Neural-network predictions for real and hypothetical materials

When the junction between YScO3 and NaTa0.25Nb0.75O3 on BiAl0.25Sc0.75O3(001) is calculated with an ML model of a dielectric-dependent hybrid + spin-orbit coupling (remark: this method failed a lab check), the E$_{c}$(second layer) - E$_{c}$(first layer) is -3.2 eV.